ML estimates for real and hypothetical materials.

## H$_{26}$C$_{18}$N$_4$O$_9$ (space group Pm)
ML-r²SCAN+rVV10 results
m$_e$*: 9.3 mₑ

## Na$_2$Sr$_7$O$_8$ (space group R$\bar{3}$m)
ML-r²SCAN+rVV10 results
m$_e$*: 0.55 mₑ